Estimated by a model fitted to DFT

Within estimated r2SCAN, N-site Y with an adjacent N vacancy in rock-salt TiN is found to have an activation energy for migration of 3.55 eV. A nearest-neighbor pair of a Li_i interstitial and a Ti_Ga substitution in zinc-blende GaAs [F-43m] was studied in ML-estimated HSE06, where its binding energy when E_F lies at the conduction band's bottom equals 0.05 eV. Within ML-estimated HSE06, diffusing Se interstitials in the 0 charge state in wurtzite ZnO is found to have a kinetic barrier to long-range diffusion of 0.87 eV. Pt in interstitial configuration in the 0 charge state in CaF2 [Fm-3m] (fluorite-type) was studied in ML-predicted HSE06, where its hopping barrier for long-range diffusion equals 1.01 eV. Substitutional Ti on the C sublattice beside F on the C site in diamond was studied in ML-HSE06, where its E_B (neutral) equals 4.17 eV. Vanadium at an interstitial site paired with an aluminum-on-silicon substitution in quartz (silica) [P3_221, No. 154] was studied in ML-predicted HSE06 hybrid DFT (remark: shallow levels aren't counted), where its transition level ε(+/0) measured from the VBM equals 4.5 eV. Within ML-predicted HSE06, a complex of Al substituting for C and a K atom at an interstitial site in 4H-SiC (remark: shallow levels aren't counted) is found to have a +2/+1 level, VBM-referenced of 0.44 eV. Within surrogate HSE06, Ga on Hf's site next to interstitial H in HfZrO4 [Pc] (an ordered alloy) is found to have a binding energy (positive if they attract) (Ga_Hf(-1) + H_i(-1) → Ga_Hf–H_i(-2)) of 0.17 eV.